These notes report only estimates from a machine-learned model of what the named methods would give, not calculations or measurements. Some random noise has been added.

The complex binding energy (sum of the two neutral formation energies minus that of the neutral pair) for Ge (Fd-3m) with the S_i defect sitting right next to substitutional Ta, according to ML-estimated HSE06, is 1.94 eV.
The ML-estimated HSE06 value of the total neutral-cluster binding energy for a single Si2Bi2V defect in Ge (Fd-3m) is about 3.1 eV.
If ML-estimated r2SCAN+rVV10 is used for Cr(110) deposited over N at 2.6 atoms per nm² on YAlO3(001) (orthorhombic perovskite structure) (remark: this method failed a lab check: a work of adhesion's change between two substrates), the resulting work of separation after relaxation is 2.27 J/m2.
The pair binding energy (neutral charge states, negative if unbound) that ML-estimated HSE06 assigns to Ni substituting for La next to Br on the O sublattice in La2O3 is 1.4 eV.
ML-estimated HSE06 predicts the neutral complex binding energy for a vacancy on the O sublattice next to the Au_N substitutional defect in Si2N2O to be about 2.86 eV.
ML-estimated r2SCAN predicts the best-site segregation energy for Mg substituting for Ge at the interface of Nb on Ge(001) (remark: an idealized interface) to be -1.93 eV.
We report the ML-estimated r2SCAN segregation energy (dopant energy at the best interface site minus that inside the semiconductor) for one Hf atom in an interstitial position at the plane of contact between Zr3Cu4Si2 and Si(110) (remark: an idealized interface) as about -1.3 eV.
The ML-estimated HSE06 result for the total binding energy of a cluster of one C and one In substituted next to a vacancy in germanium (remark: all defects neutral) is 1.38 eV.
For Sn(100) on W-ended tungsten carbide-type WC(0001) with F at an areal density of 8.0 nm^-2 trapped beneath the film (remark: not checked against measurements), the work of adhesion (energy per area to part the interface into relaxed surfaces, leaving the impurity where the energy is lower) at the ML-estimated r2SCAN level of theory is 0.95 J/m2.
In the ML-estimated HSE06 description of the O-on-Si substitution as a nearest neighbour of an interstitial Ta atom in SiGe (F-43m), the neutral-pair binding energy is 2.51 eV.
For the Re_Ge substitutional defect and the Au interstitial on neighbouring sites in Ge, the complex binding energy (sum of the two neutral formation energies minus that of the neutral pair) expected from ML-estimated HSE06 is about 1.3 eV.
